ML-r2SCAN meta-GGA gives SiB (Cmcm, orthorhombic) an unscreened plasma frequency of 6.39 eV.